# Learned estimates of DFT results for real and hypothetical materials

ordered Na0.5K0.5InCl3 in #148 | ML-r²SCAN+rVV10 shifted to the HSE06 gap | threshold energy for direct absorption of 1 per micrometer: 4.05 eV
BaNd2SO5 in I4/mcm | ML-r²SCAN shifted to the HSE06 gap | threshold energy for direct absorption of 1 per micrometer: 4.21 eV
La4Ag6MnS10 in P-1 | ML-r²SCAN shifted to the HSE06 gap | threshold energy for direct absorption of 1 per micrometer: 2.81 eV
lithium bismuth uranium selenide (Li2BiUSe4) in #10 | ML-r²SCAN shifted to the HSE06 gap | threshold energy for direct absorption of 1 per micrometer: 1.29 eV